Pb₂VIrO₆ (P2₁/c) by ML-r2SCAN+U and HSE06 => static dielectric constant 85
CaPdSeO₆ (P312) by ML-r2SCAN meta-GGA => static dielectric constant 10.3
RbSnP (P6₃mc) by ML-r2SCAN and r2SCAN+rVV10 => static dielectric constant 10.7
ZnAuF₅ (P1̄) by ML-r2SCAN and HSE06 => static dielectric constant 5.38
Mg3B6C8 (Cc) by ML-r2SCAN meta-GGA => static dielectric constant 12.9
PdVF₇ (P2₁) by ML-r2SCAN+U and HSE06 => static dielectric constant 6.8
Tm₄Lu₂Si₆O₂₁ (P4₁2₁2) by ML-r2SCAN meta-GGA => static dielectric constant 9.5
MgIn3Ni2Ge9WN19 (P-1) by ML-r2SCAN meta-GGA => static dielectric constant 13.2
BeCoAlO₄ (P4₁22) by ML-r2SCAN+U, with HSE06's ε∞ => static dielectric constant 8.4
LaInO₃ (Pnma) by ML-HSE06 hybrid DFT => static dielectric constant 24.0
LaHfSbO₆ (P1̄) by ML-PBE0 => static dielectric constant 15.4
Sr₄Er₂MoWS₁₂ (P2₁/c) by ML-r2SCAN+U and HSE06 => static dielectric constant 22.9